Estimated by a model fitted to DFT

monoclinic HfO2 (space group P21/c), arsenic atom occupying an oxygen site next to a nickel atom at an interstitial site by estimated HSE06 → defect-pair binding energy for As_O(0) + Ni_i(+1) → As_O–Ni_i(+1) 1.24 eV